These calculated values have been blurred a little, so none is exact.

The approximate hybrid DFT (HSE06) data give the transition level above valence band (+1/0) for B on Ga's site next to S on As's site in zinc-blende GaAs (F-43m) as about 1.52 eV.
Method: approximate PBE0; property: transition level above valence band (+1/-1); structure: V_O–N_O in theta-Al₂O₃; value: 4.0 eV.
According to approximate PBE0, the transition level above valence band (+2/0) for V_Al–Mg_Al in AlN (remark: Mg_Al–v_Al(+2) can rearrange into a lower defect; the host may rearrange around Mg_Al–v_Al(+2); Mg_Al–v_Al can rearrange into a lower defect) equals about 0.7 eV.
For V_Ge–P_Ge in alpha-quartz GeO₂ (remark: the host may rearrange around P_Ge–v_Ge(0); P_Ge–v_Ge can rearrange into a lower defect), we find the approximate hybrid DFT (HSE06) transition level above valence band (0/-1) to be 3.2 eV.
Based on approximate PBE0, the transition level above valence band (-2/-3) for Ti_Hf–Ba_Hf in monoclinic HfO₂ (P2₁/c) is estimated at about 4.92 eV.
For Hᵢ–V_Si in O₄SiZr (I4₁/amd) (remark: the host may rearrange around v_Si–H_i(+1); the host may rearrange around v_Si–H_i(0)), approximate PBE0 gives the transition level above valence band (+1/0) as about 2.22 eV.
If approximate PBE0 is used for V_B–Mg_B in BN (F4̄3m) (remark: Mg_B–v_B(-4) may not be converged; Mg_B–v_B can rearrange into a lower defect), the resulting transition level above valence band (-3/-4) is 6.01 eV.
Next is Ga_Hf–C_O in ordered Hf₀.₅Zr₀.₅O₂ (Pc, ordered alloy), where approximate hybrid DFT (HSE06) puts the transition level above valence band (+1/-3) at about 3.6 eV.
The approximate hybrid DFT (HSE06) value of the transition level above valence band (-1/-2) for Al on Si's site next to N on O's site in Si2N2O (Cmc21) is about 4.0 eV.
Approximate PBE0 puts the transition level above valence band (+1/0) for Zn_In–F_O in cubic In₂O₃ at 1.11 eV.
The entry for Oᵢ–Hᵢ in ordered Hf₀.₅Zr₀.₅O₂ (Pc, ordered alloy) records the approximate DFT (r2SCAN) transition level above valence band (+2/+1) as about -0.33 eV.
For reference, the approximate DFT (r2SCAN) transition level above valence band (+1/0) for C_N–Al_Si in β-N₄Si₃ is about -0.1 eV.
The predicted transition level above valence band (+2/+1) for V_O–Zr_Sc in C-type O₃Sc₂, using approximate hybrid DFT (HSE06), is about 3.20 eV.
